Calculated results with some random noise added

Within approximate HSE06, Mg in place of one Hf atom paired with Ta replacing a Hf atom in HfZrO4 (Pc) (an ordered alloy) (remark: some electrons of Mg_Hf–Ta_Hf(-5) may be the host's own; Mg_Hf–Ta_Hf(-5) may not be converged) is found to have a transition level above valence band (-2/-5) of 5.26 eV.
Sr on Hf's site next to Y on Hf's site in HfO2 (Pca21) was studied in approximate HSE06, where its -1/-3 level relative to the VBM equals 1.02 eV.
Sn at a Si site next to a Si atom at an interstitial site in silicon was studied in approximate HSE06, where its +2/0 ionization level above the VBM equals 0.44 eV.
Substitutional Ge on the Al site with Ca substituting for Al as its nearest neighbour in α-Al2O3 was studied in approximate HSE06, where its transition level above valence band (0/-2) equals 5.86 eV.
Within approximate HSE06, B on Mg's site next to B on Mg's site in rock-salt MgO is found to have a 0/-1 thermodynamic level (from VBM) of 5.79 eV.
Within approximate HSE06, a vacancy of Si next to interstitial H in α-quartz SiO2 (remark: v_Si–H_i(-3) may not be converged) is found to have a -2/-3 ionization level above the VBM of 4.95 eV.
A vacancy on the gallium site beside an O_N substitution in wurtzite GaN (P63mc) was studied in approximate HSE06, where its thermodynamic charge transition level (-1/-2) from the valence band equals 1.8 eV.
Ti at a site normally held by Si in the first coordination shell of Ge occupying one Si site in 4H-SiC was studied in approximate HSE06, where its 0/-1 ionization level above the VBM equals 2.94 eV.